* Pd3Ag6Au2(001) surface (space group P-1, no. 2): ML-DFT-r2SCAN E_vac − EF 4.69 eV
* Cu3GeSeS3 (space group Cm, no. 8): ML-DFT-r2SCAN E_f -0.38 eV per atom
* V2MnNi3 (space group P63/mmc), (10-10) surface: ML-DFT-r2SCAN r²SCAN adsorption energy of NH3 -1.18 eV
* Ru4Zn3(102) surface (space group Pnma, no. 62): ML-DFT-r2SCAN E_surf 1.92 J/m2
* Ba3CaHgSi2N6 (space group P-1, no. 2): ML-DFT-r2SCAN shear modulus G 33.1 GPa
* Be15FeS16 (space group I-43m, no. 217): ML-DFT-r2SCAN estimated E_gap 1.00 eV
* KBa3BiTe2 (space group Cc), at 300 K: ML-DFT-r2SCAN lattice thermal conductivity κl in the absence of isotopic disorder 0.86 W/(m·K)
* Ni(001)–LaInO3(001) interface: ML-r2SCAN+rVV10 with HSE06 band edges Ec − EF at the interface 1.45 eV
* Ca6HfO8 (space group Fm-3m), (100) surface: ML-DFT-r2SCAN E_surf 0.83 J/m2
* Y3Cd on a ZrO2 substrate: ML-DFT-r2SCAN (remark: a learned potential made the glass; this method failed a lab check) effective work function (EWF) 3.58 eV
* TiBeN2 (space group Fmm2): ML-DFT-HSE06 estimated E_gap 2.35 eV
* Ia-3 In2O3(100) on C2/c LaNbO4(010): ML-r2SCAN+rVV10 with HSE06 band edges VBM of the film relative to the substrate 0.40 eV
* Mg2CoP2O8 (space group C2/c, no. 15): ML-DFT-r2SCAN (remark: without LO-TO splitting) highest phonon wavenumber at q = 0 (without LO–TO splitting) 1145 1/cm
* Ba3Cd6PbSe15 (space group C2/m, no. 12): ML-DFT-r2SCAN direction-averaged phonon thermal conductivity of the isotopically pure crystal at 300 K from the Boltzmann transport equation with r2SCAN 0.59 W/(m·K)
* melt-quenched amorphous Ge0.35Se0.33Te0.32: ML-r2SCAN with HSE06's shift (remark: a learned potential made the glass; this method failed a lab check) estimated Tauc gap 0.78 eV
* Zn5TeSe4(0001) surface (space group P3m1, no. 156): ML-r2SCAN+rVV10 E_surf 0.56 J/m2
* LaYMo2N6 (space group Pbca, no. 61): ML-DFT-r2SCAN static dielectric constant 24.4
* Mn5MgO6 (space group P4_2/mmc, no. 131): ML-r2SCAN+U estimated E_gap 1.55 eV
* cubic ZnS(110)/cubic Bi4Si3O12(110): ML-r2SCAN+rVV10 with HSE06 band edges VBM of the film relative to the substrate 1.17 eV
* SrSc2B2O7(110) surface (space group Ama2, no. 40): ML-DFT-r2SCAN E_surf 0.93 J/m2
* melt-quenched amorphous Si0.39Ga0.35P0.26O1.96: ML-DFT-r2SCAN (remark: a learned potential made the glass) εs 5.38
* Zn2InAl (space group R-3m, no. 166): ML-DFT-r2SCAN E_f 0.08 eV per atom
* Si solute in hcp Co at 550 K: ML-DFT-r2SCAN ΔG_seg (bulk → GB) -0.26 eV
* C3H3BrN2 (space group P21/c): ML-r2SCAN+rVV10 conduction-band effective mass 4.0 m0